Properties predicted by machine learning for known or invented materials

Crystal  Space group  Theory  abs. cross section per particle volume (small sphere in water, 400–700 nm) [μm²/μm³]
Pd3Sc  P6_3/mmc  ML-r2SCAN  9.2